Estimated by a model fitted to DFT

monoclinic HfO2 (P21/c), Cr at an interstitial site and the O vacancy on neighbouring sites | ML-HSE06 (remark: shallow levels aren't counted) | transition level above valence band (+4/+3): 2.21 eV
hexagonal BN, C on N's site next to Fe on B's site | ML-HSE06 (remark: shallow levels aren't counted) | thermodynamic charge transition level (0/-1) from the valence band: 2.95 eV
α-quartz SiO2, complex of Se substituting for O and substitutional Al on the Si site at nearest-neighbour separation | ML-HSE06 (remark: shallow levels aren't counted) | ε(+2/+1) above the valence band maximum: 0.96 eV
β-Ga2O3, complex of substitutional Zn on the Ga sublattice and a N atom at an interstitial site | surrogate HSE06 (remark: shallow levels aren't counted) | E(+1/0) − E_VBM: 1.9 eV
α-Al2O3, N substituting for O immediately neighbouring a single In atom replacing Al | estimated HSE06 (remark: shallow levels aren't counted) | +3/+1 thermodynamic level (from VBM): 1.02 eV
4H-SiC (P63mc), extra, interstitial Cr atom paired with interstitial Si | estimated HSE06 (remark: shallow levels aren't counted) | transition level above valence band (+3/+2): 0.59 eV
Si2N2O (Cmc21), Sn on Si's site next to Sr on Si's site | ML-HSE06 (remark: shallow levels aren't counted) | E(+1/0) − E_VBM: 0.72 eV
wurtzite AlN, 1NN complex of a vacancy left by a missing N atom with substitutional Ta on the Al site | ML-estimated HSE06 (remark: shallow levels aren't counted) | transition level above valence band (+4/+3): 0.25 eV
bulk 2H-WS2, complex of Ca in place of one W atom and Si on the S site | surrogate HSE06 (remark: shallow levels aren't counted) | +1/0 thermodynamic level (from VBM): 0.28 eV
molybdenite (MoS2) (P63/mmc), Ca_Mo-Nb_Mo pair | surrogate HSE06 (remark: shallow levels aren't counted) | (-2/-3) level measured from the valence band maximum: 1.15 eV
rock-salt MgO, Ba_Mg substitutional defect directly beside Br on the O sublattice | ML-HSE06 (remark: shallow levels aren't counted) | location of ε(+2/+1) above the valence band edge: 0.45 eV
wurtzite GaN, Li on Ga's site next to interstitial Co | ML-estimated HSE06 (remark: shallow levels aren't counted) | ε(+1/0) referenced to the valence band edge: 1.25 eV